{"compound": "CsCdAl₂As₃", "space_group": "Ama2, #40", "method": "ML-DFT-HSE06", "predicted Eg [eV]": 1.38}
{"compound": "junction between Hg₀.₆₈₇₅Zn₀.₃₁₂₅Se₀.₀₆₂₅Te₀.₉₃₇₅ and magnesium telluride (substrate: CdTe(001))", "method": "ML-HSE06 + spin-orbit coupling", "remark": "this method failed a lab check", "conduction band offset Ec(MgTe) − Ec(Hg₀.₆₈₇₅Zn₀.₃₁₂₅Se₀.₀₆₂₅Te₀.₉₃₇₅) [eV]": 1.72}
{"compound": "bilayer NiS2", "method": "ML-r²SCAN+rVV10", "remark": "this method failed a lab check", "work of adhesion (Wad) [J m⁻²]": 0.448}
{"compound": "CaNi₂B", "space_group": "P6₂22, #180", "method": "ML-DFT-r2SCAN", "predicted Eg [eV]": 0.00}